These notes report only estimates from a machine-learned model of what the named methods would give, not calculations or measurements. Some random noise has been added.

The short answer is that the ML-estimated HSE06 binding energy of the added interstitial for a vacancy with one Zn on neighbouring lattice sites in Si with N at an interstitial site attached (remark: all defects neutral) is 4.5 eV.
For the impurity-modified work of separation of an interface holding a sheet density of 3.7e14 Cl atoms per cm² between Cu(001) and CoSi(110) (FeSi structure) (remark: not checked against measurements), ML-estimated r2SCAN yields 0.7 J/m2.
For the dopant segregation energy (positive if the dopant prefers the semiconductor interior to every interface site) for interstitial Cr at an interface site in the Ir2Si/Si(111) stack (remark: an idealized interface), the ML-estimated r2SCAN value is -1.66 eV.
Here the segregation energy (best interface site versus semiconductor bulk, negative values favour pile-up) for the Ti interstitial at the boundary between SiGe(110) and a film of Gd (remark: an idealized interface) is given by ML-estimated r2SCAN as -4.1 eV.
The short answer is that the ML-estimated HSE06 incremental interstitial binding energy for the complex formed when one Ta atom in an interstitial position joins the Zn4V complex in Si (Fd-3m) (remark: all defects neutral) is 1.44 eV.
For the pair stabilization energy (energy saved by combining two neutral defects into a neutral complex) for Ba at a site normally held by Sr and a single Si atom replacing O in adjacent positions in the SrTiO3 (I4/mcm) lattice, the ML-estimated HSE06 value is -0.31 eV.
The interstitial trapping energy (energy before capture minus energy after, neutral charge states throughout) that ML-estimated HSE06 assigns to the Nb_i defect bound to the vacancy-centred BV cluster in Ge is about 3.9 eV.
The ML-estimated HSE06 result for the defect-pair binding energy of substitutional Cr and Ni substituting for Si on neighbouring sites in silicon (remark: all defects neutral) is 1.01 eV.
Property: complex binding energy (sum of the two neutral formation energies minus that of the neutral pair); system: a pair of adjacent defects in bulk 2H-MoS2 comprising the Hf_Mo substitutional defect and Sb substituting for S; ML-estimated HSE06 value: 0.3 eV.
Our ML-estimated HSE06 estimate of the neutral-pair binding energy (positive when the pair is more stable than its separate neutral parts) for an extra Ti atom between lattice sites paired with interstitial Pd at nearest-neighbour distance in 3C-SiC is 2.8 eV.
Using ML-estimated HSE06, we find that the pair stabilization energy (energy saved by combining two neutral defects into a neutral complex) for interstitial W with the Cu interstitial as its nearest neighbour in SiGe (F-43m) is 0.3 eV.
With the ML-estimated r2SCAN functional, the interfacial segregation energy for the Co_i defect at the Ge(001) face beneath a layer of Au2Ga (remark: an idealized interface) works out to -1.6 eV.
[ML-estimated r2SCAN] The work of separation (relaxed separated slabs minus the joined interface, per unit area, with the impurity on its preferred side) for the Nb(110)/scheelite-type LiYF4(101) boundary decorated with 13.1 Mg atoms per square nanometre (remark: not checked against measurements) is 0.6 J/m2.
The ML-estimated HSE06 result for the trap binding energy (last interstitial only, all species neutral, positive if trapped) of an interstitial Ta atom trapped by a single N2V defect in germanium is about 4.8 eV.
